Q: What does ML-r2SCAN+rVV10 with HSE06 band edges give for the HfO2(111) [Fm-3m]/ThNiSn(110) [F-43m] heterointerface?
A: The valence band offset ΔEv (positive if lower in ThNiSn) is -3.9 eV.

Task: estimate the ML-r2SCAN+rVV10 with HSE06 band edges result for the AlInP2(100) [P-4m2] [zincblende (110)]/Si(100) [Fd-3m] heterointerface, coincidence cell 3.
Answer: valence band offset ΔEv (positive if lower in Si) -0.6 eV

Q: What does ML-r2SCAN+rVV10 with HSE06 band edges give for the MgCl2(0001) [P-3m1]/GeSe(001) [Pnma] heterointerface?
A: The valence band offset ΔEv (positive if lower in GeSe) is -4.1 eV.

Q: What does ML-r2SCAN+rVV10 with HSE06 band edges give for F-43m TiCoSb(100) on R3m Sb2TeSe2(0001)?
A: The valence band offset ΔEv (positive if lower in Sb2TeSe2) is -0.1 eV.

Task: estimate the ML-r2SCAN+rVV10 with HSE06 band edges result for I4/mmm Ca4Bi2O(001) on F-43m TmNiSb(110) (remark: 4f levels left out).
Answer: valence band offset ΔEv (positive if lower in TmNiSb) -0.4 eV

Q: What does ML-r2SCAN+rVV10 with HSE06 band edges give for the Sr3As4(110) [Fdd2]/RuP2(101) [Pnnm] heterointerface?
A: The valence band offset ΔEv (positive if lower in RuP2) is 0.0 eV.

Q: What does ML-r2SCAN+rVV10 with HSE06 band edges give for the Cs2S3(110) [Cmc21]/ThO2(111) [Fm-3m] heterointerface?
A: The valence band offset ΔEv (positive if lower in ThO2) is 2.4 eV.

Q: What does ML-r2SCAN+rVV10 with HSE06 band edges give for the Sr2Ge(001) [Pnma]/CuInSe2(103) [I-42d] heterointerface?
A: The valence band offset ΔEv (positive if lower in CuInSe2) is 0.5 eV.

Q: What does ML-r2SCAN+rVV10 with HSE06 band edges give for R-3c Al2O3(0001) on Fm-3m NaI(100)?
A: The valence band offset ΔEv (positive if lower in NaI) is -1.7 eV.

Task: estimate the ML-r2SCAN+rVV10 with HSE06 band edges result for the AlF3(0001) [R-3c]/Zn2SnO4(010) [Imma] [spinel (110)] heterointerface, coincidence cell 2.
Answer: valence band offset ΔEv (positive if lower in Zn2SnO4) -3.9 eV

Q: What does ML-r2SCAN+rVV10 with HSE06 band edges give for the Al2O3(01-12) [R-3c]/PbSe(100) [Fm-3m] heterointerface?
A: The valence band offset ΔEv (positive if lower in PbSe) is -3.5 eV.

Q: What does ML-r2SCAN+rVV10 with HSE06 band edges give for the YNiSb(100) [F-43m]/6H SiC(0001)B heterointerface?
A: The valence band offset ΔEv (positive if lower in SiC) is 1.6 eV.

Task: estimate the ML-r2SCAN+rVV10 with HSE06 band edges result for the GaAs(110) [F-43m]/BaAl2O4(10-10) [P6322] heterointerface.
Answer: valence band offset ΔEv (positive if lower in BaAl2O4) 3.1 eV

Task: estimate the ML-r2SCAN+rVV10 with HSE06 band edges result for the Bi2MoO6(100) [Pca21]/Si3Ge(112) [P-4m2] [diamond structure (110)] heterointerface.
Answer: valence band offset ΔEv (positive if lower in Si3Ge) -2.7 eV

Task: estimate the ML-r2SCAN+rVV10 with HSE06 band edges result for the CaMg2N2(10-11) [P-3m1]/ZnTe(110) [F-43m] heterointerface.
Answer: valence band offset ΔEv (positive if lower in ZnTe) 0.3 eV

Task: estimate the ML-r2SCAN+rVV10 with HSE06 band edges result for the KMgF3(100) [Pm-3m]/CdCl2(0001) [R-3m] heterointerface, coincidence cell 2.
Answer: valence band offset ΔEv (positive if lower in CdCl2) -0.1 eV